Y6AsO12 (space group I-4m2) was studied in ML-DFT-r2SCAN, where its orientation-averaged linear expansion coefficient α(300 K) equals 8.8 ppm/°C.